ZnMn3Cr8S16 (P-1); ML-HSE06; clamped-ion dielectric permittivity ε(∞) 7.7